Hf–Al–O–N glass (20.8 at.% Hf, 18.4 at.% Al, 43.7 at.% O and 17 at.% N) by ML-r²SCAN+rVV10 (remark: a learned potential made the glass) → Young's modulus 166 GPa